Machine-learning estimates, not calculations

When Se migration by the vacancy mechanism in HfO2 (Pca21) (polar orthorhombic, on O's site, paired with a vacancy of O, charge 0) is calculated with estimated r2SCAN, the migration energy is 2.96 eV.